Machine-learning estimates, not calculations

{"formula": "monoclinic HfO2", "case": "B substituting for Hf paired with interstitial N", "xc": "ML-estimated HSE06", "remark": "shallow levels aren't counted", "transition level below conduction band (+1/0) [eV]": 3.11}